Surrogate-model predictions

Calculations on P4/mmm PdHg (101)/I4/mmm Y2BiO2 (101) with surrogate r2SCAN+rVV10 yield a separation work of 1.09 J/m^2.

With surrogate r2SCAN+rVV10, we obtain for Fd-3m Pd13Te3 (100)/F-43m ScPtSb (100) (remark: this method failed a lab check: work of separation) a separation work of 2.65 J/m^2.

With surrogate r2SCAN+rVV10, we obtain for Fm-3m LaSe(100) on Fm-3m PbSe(100) (remark: this method failed a lab check: work of separation) a separation work of 1.13 J/m^2.

Calculations on P63/mmc Zn(0001) on I41/amd WB(001) with surrogate r2SCAN+rVV10 yield a separation work of 2.39 J/m^2.